Surrogate-model predictions

[ML-HSE06] anatase TiO2 (space group I41/amd), Ba substituting for Ti next to P substituting for O: association energy for Ba_Ti(-2) + P_O(-1) → Ba_Ti–P_O(-3) = -0.41 eV